Estimates, from a fitted model

# ML-estimated θ_D [kelvins]
iron gallium antimonide Fe2GaSb4 | 306
Tb6Ga23Ir12 | 288
Cu3NbSe2Be2 | 284
scandium tantalum indium nitride Sc3TaInN | 364
NdAl4Si2Ir | 409
ZrGeAu | 303
YPIr | 285
ytterbium oxide Yb15O19 (space group No. 114) | 360
Co-Au compound Co0.69Au0.31 | 297
Ir2Ru | 457
B2CFe2Pr | 503
LuZnGa4 | 286
B6Cr2La | 823
Na4As2Hg | 205
Ti3.38Zr1.62Sn3 | 325
GaRbTe2 | 146
hafnium tantalum ruthenium silicide Hf0.05Ta0.95RuSi | 320
NRe2SiY | 343
NbTaTiCoZr | 271
NdAlS3 | 355
V-Cd compound V0.3Cd0.7 (space group No. 229) | 243
GeMo2B2 (space group No. 139) | 588
Sr2.71La0.29Sn0.7Bi2.3Se8 | 198
erbium(III) hydride | 424
Ni2Ge0.99Sn0.01 | 341
SiO1.95S0.05 | 564
NdSb2 | 221
Se5Cl3 | 145
Eu0.97Sr0.03Co2P2 | 323
calcium nickel sulfide CaNi2S2 | 361
Gd-Ir-In compound Gd26Ir8In9 | 185
CsY2Ag3O5 | 263